Estimates from a network trained on simulations for known or invented materials.

ML-r2SCAN meta-GGA gives the (100) facet of GaLiGe (F-43m) a surface energy of 0.96 J m-2.